Within ML-r2SCAN and HSE06, orthorhombic SrFeO₃ (space group C222₁) is found to have a static dielectric constant of 33.
Within ML-HSE06+SOC, a GaAsSb (Sb fraction 0.625)/InP heterostructure on InP(110) (remark: this method failed a lab check) is found to have a valence band offset ΔEv (positive if lower in InP) of 1.0 eV.
the Zn(0001)–LaScO₃(100) (orthorhombic perovskite structure) interface was studied in ML-r2SCAN+rVV10 with HSE06 band edges, where its electron Schottky barrier equals 2.2 eV.
Within ML-hybrid DFT (HSE06), phosphorus on the gallium site in trigonal AlIn₂Ga₁₂P₁₅ (space group P3̄c1) (remark: further charges may be stable) is found to have a charge-state transition level (+1/0) referenced to the VBM of 1.1 eV.
an Al₀.₈₁₂₅Ga₀.₁₈₇₅As₀.₅₆₂₅P₀.₄₃₇₅/ZnSSe (Se fraction 0.9375) heterostructure on GaAs(001) was studied in ML-HSE06+SOC (remark: this method failed a lab check), where its valence band offset ΔEv (positive if lower in ZnS₀.₀₆₂₅Se₀.₉₃₇₅) equals 0.4 eV.
Within ML-hybrid DFT (HSE06), monoclinic TmBi₂O₄Br (101) (space group C2) (from the bulk band edges) (remark: 4f levels left out) is found to have a valence band maximum below the vacuum level of 6.3 eV.
a-Si–Ga–Lu–O (25.8 at.% Si, 6.6 at.% Ga, 2.4 at.% Lu and 65.2 at.% O) was studied in ML-r2SCAN+rVV10 (remark: a learned potential made the glass), where its E_form equals -2.8 eV/atom.
CoAl on an InP(001) substrate was studied in ML-DFT (r2SCAN), where its γ_int equals 1.2 J/m^2.
Within ML-r2SCAN+rVV10, Ca20SeS16O3 (space group Pc) is found to have a shear modulus of 43 GPa.
the amorphous Al₀.₉Si₀.₁O₁.₅₅/GaAs insulator-semiconductor interface was studied in ML-r2SCAN with hybrid band edges (remark: a learned potential made the glass; this method failed a lab check), where its conduction band offset (Al₀.₉Si₀.₁O₁.₅₅ relative to GaAs) equals 2.4 eV.
Within ML-hybrid DFT (HSE06), tetragonal Mg₂OS (101) (space group I4̄2d) (from the bulk band edges) is found to have a valence band maximum below the vacuum level of 6.6 eV.
Within ML-r2SCAN+rVV10, rhombohedral SrHfSb₂ (0001) (space group R3̄m) is found to have a surface energy per unit area of 1.1 J/m^2.
Within ML-BEEF-vdW, on RPBE's structures, triclinic Co₃Bi₃Si₂ (010) (space group P1̄) is found to have an E_ads of CO (BEEF-vdW) of -1.2 eV.
the NiAl(110)–Li-terminated LiAlO₂(101) (γ-LiAlO2 structure) interface was studied in ML-r2SCAN+rVV10 with HSE06 band edges, where its electron Schottky barrier equals 2.6 eV.
Within ML-DFT (r2SCAN), rhombohedral CuAl₃₁O₄₈ (space group R3) (temperature: 300) is found to have an isotropic average of the lattice thermal conductivity tensor at 300 K without isotopic disorder (phonon Boltzmann equation, r2SCAN meta-GGA) of 18 W/(m·K).
cubic Zr₆Ta₂C₇ (space group Fm3̄m) was studied in ML-hybrid DFT (HSE06), where its predicted bandgap energy equals 0.0 eV.
orthorhombic Sr₂MgTeO₆ (space group Pmn2₁) was studied in ML-DFT (r2SCAN) (remark: without LO-TO splitting), where its highest-frequency Γ mode without LO–TO splitting equals 769 1/cm.
the crystalline Ti₃YN₄/amorphous ZrO₂ interface, interfacial oxygen 7 nm⁻² was studied in ML-DFT (r2SCAN) (remark: a learned potential made the glass), where its unrelaxed work of adhesion equals 4.6 J/m^2.
rhombohedral Hf₂Sc₇B₁₇C (101̄7) (space group R3̄m) was studied in ML-DFT (r2SCAN), where its vacuum work function equals 3.8 eV.
Lithium replacing cadmium in orthorhombic Cu₂CdSiTe₂Se₂ (space group Fmm2) was studied in ML-hybrid DFT (HSE06) (remark: further charges may be stable), where its charge-state transition level (0/-1) referenced to the VBM equals 0.0 eV.
a K₀.₅Ag₀.₅NbO₃/LaScO₃ heterostructure on BiInO₃(001) was studied in an ML model of a dielectric-dependent hybrid+SOC (remark: this method failed a lab check), where its conduction band offset ΔEc (positive if lower in K₀.₅Ag₀.₅NbO₃) equals 3.0 eV.
Within ML-DFT (r2SCAN), MnGaB (space group Pmmm) is found to have an ωp of 3.3 eV.
a film of TiO₂(100) [P4₂/mnm] on cubic CuI(110) was studied in ML-r2SCAN+rVV10 with HSE06 band edges, where its valence band offset ΔEv (positive if lower in CuI) equals -2.6 eV.
Within ML-r2SCAN+rVV10, amorphous In50Zn33Ge17 oxide (remark: a learned potential made the glass) is found to have an E_form of -1.7 eV/atom.
a hexagonal PtSn(101̄0)/cubic BeS(110) stack was studied in ML-r2SCAN+rVV10 (remark: this method failed a lab check), where its ideal work of separation equals 0.4 J/m^2.
Within ML-r2SCAN+U, triclinic Fe₂GeO₃ (space group P1̄) (remark: without LO-TO splitting) is found to have a highest-frequency Γ mode without LO–TO splitting of 639 1/cm.
Within ML-r2SCAN with hybrid band edges, amorphous Er0.6Si0.4O1.7 on GaN (remark: a learned potential made the glass; this method failed a lab check; 4f levels left out) is found to have a conduction band offset (Er₀.₆Si₀.₄O₁.₇ relative to GaN) of 2.5 eV.
Within ML-RPBE, monoclinic Sb₄O₃ (001) (space group P2/m) is found to have a RPBE adsorption energy of OH of 0.4 eV.
Within ML-r2SCAN+rVV10, the (10-1) surface of ZnGe2B2O8 (space group P2) is found to have a surface energy per unit area of 1.3 J/m^2.
Within ML-RPBE, the (131) surface of CrZn5 (space group Cmmm) is found to have an E_ads(H) from RPBE of 0.1 eV.
Cuᵢ diffusion in tetragonal CuGaSe₂ (space group I4̄2d) (path: the easiest) was studied in ML-r2SCAN on a learned potential's paths, where its E_mig equals 0.1 eV.
Within ML-DFT (r2SCAN), the (110) surface of CoTiN2 (space group I-42d) is found to have a surface energy per unit area of 1.8 J/m^2.